Estimates, from a fitted model

Columns: ML-estimated thermal expansion coefficient [10⁻⁶/K]; ML-estimated volume per atom [Å³]; ML-estimated fusion temperature [K]
Ag0.04K1.96W2O7: 16.6 14.8 1117
Al1.977Fe0.0252Mn0.0028Si0.995O5: 6.9 10.1 1903
Hf3PtS8: 9.8 21 1579
As2Ge5MnO11: 7.5 15.1 1117
ScBr3 (R-3): 23.9 30 1011
TiGe0.97Si0.03: 11.2 16.0 1788
K0.94Ti0.8Cu0.2O2: 15.1 15.1 1320
YFe2B2: 9.6 12.0 1808
Mn0.6Co0.4: 14.5 12.2 1517
Nb1.6Co1.4: 9.3 14.2 1675
MgMo0.06W0.94O4: 8.3 11.0 1680
PbBr4: 32.3 36 394
Al0.3Ga0.7: 19.3 18.4 442
Mn2.82Fe0.18RhN0.75: 12.3 12.3 1532
Ba4Mn4Se3S6: 12.9 26 1613
Fe0.8Mg0.2I2: 23.0 33 808